Machine-learning estimates, not calculations

- fluorite-type PtIn2(111) on a tetragonal Ir3Si(110) substrate: ML-predicted r2SCAN+rVV10 work of interfacial separation 3 J m⁻²
- Fm-3m HoS(100) on I41/amd TaBO4(110): ML-predicted r2SCAN+rVV10 (remark: this method failed a lab check: work of separation) work of interfacial separation 1.17 J m⁻²
- P63/mmc Os(0001) on Fm-3m Cs2TeCl6(110): ML-predicted r2SCAN+rVV10 (remark: this method failed a lab check: work of separation) work of interfacial separation 0.46 J m⁻²
- PuBr3-type DyCl3(010) on a rhombohedral Bi2Te2S(0001) substrate: ML-predicted r2SCAN+rVV10 work of interfacial separation 0.19 J m⁻²
- P-6m2 LiPd(10-10) on R-3m RbTmO2(10-14): ML-predicted r2SCAN+rVV10 (remark: this method failed a lab check: work of separation) work of interfacial separation 0.97 J m⁻²
- tetragonal PdHg(101) on a hexagonal Nd(0001) substrate: ML-predicted r2SCAN+rVV10 work of interfacial separation 2.57 J m⁻²
- orthorhombic YGe(010) on a cubic Si(111) substrate: ML-predicted r2SCAN+rVV10 (remark: this method failed a lab check: work of separation) work of interfacial separation 2.39 J m⁻²
- tetragonal MnAl(001) on a tetragonal Sr2Nb5O9(001) substrate: ML-predicted r2SCAN+rVV10 work of interfacial separation 1.82 J m⁻²
- hexagonal WN(0001) on an orthorhombic NiGe(001) substrate: ML-predicted r2SCAN+rVV10 work of interfacial separation 3.84 J m⁻²
- Ta(110) on WSi2(110) (molybdenum disilicide structure): ML-predicted r2SCAN+rVV10 (remark: this method has passed no lab check, and failed one on pairs that react) work of separation (WoS) 4.96 J m⁻²
- Ta(110)–LiTaO3(11−20) interface: ML-predicted r2SCAN+rVV10 (remark: this method failed a lab check: a work of adhesion's change between two substrates) work of separation (WoS) 2.62 J m⁻²
- MAX-phase Ti2AlN(0001) on an orthorhombic LaAsTe(001) substrate: ML-predicted r2SCAN+rVV10 (remark: this method failed a lab check: work of separation) work of interfacial separation 2.33 J m⁻²
- fcc Ni(100) on a trigonal SiO2(01-11) substrate: ML-predicted r2SCAN+rVV10 (remark: this method failed a lab check: work of separation) work of interfacial separation 2.04 J m⁻²
- orthorhombic ScSi(010) on a tetragonal MnGa(001) substrate: ML-predicted r2SCAN+rVV10 work of interfacial separation 2.61 J m⁻²
- Pm-3m TbMg(111) on P63/mmc Ti(0001): ML-predicted r2SCAN+rVV10 work of interfacial separation 2.64 J m⁻²
- β-Mo2N(001) on a cubic GeTe(100) substrate: ML-predicted r2SCAN+rVV10 (remark: this method failed a lab check: work of separation) work of interfacial separation 1.86 J m⁻²